compound  symmetry  system  method  remark  result
Al2Rh13  P-1  (2-11) face  ML-PBEsol  -  surface energy 2.3 J/m2
C6Cr2Mg5Zn2  R-3m  (21-31) face  ML-r2SCAN  -  adsorption energy of H2O by r2SCAN -0.9 eV
Ca2O4Pt  P4122  -  ML-r2SCAN  -  formation energy -2.2 eV/atom
La0.5Bi0.5ScO3/La0.5Y0.5ScO3 heterojunction, strained to PbTiO3 (001)  -  -  an ML model of a dielectric-dependent hybrid+SOC  this method failed a lab check  hole barrier from the first layer into the second 0.8 eV
orthorhombic NdRhO3(001)/orthorhombic zinc orthostannate (001) [spinel (100)] interface  -  -  ML-r2SCAN+rVV10  this method failed a lab check  work of separation 1.9 J/m²
Ti6Ir2In  P-3m1  Ir and In on each other's sites, charge: 0  ML-r2SCAN  -  energy to exchange two nearby atoms 0.6 eV
two-layer Ni2SbSe2 slab  -  -  ML-r2SCAN+rVV10  this method failed a lab check  work of separation 0.49 J/m²
interface between Cu3Ga and amorphous hafnium oxide, with 4.5 O/nm² at the interface  -  -  ML-r2SCAN  a learned potential made the glass; this method failed a lab check  effective work function 4.9 eV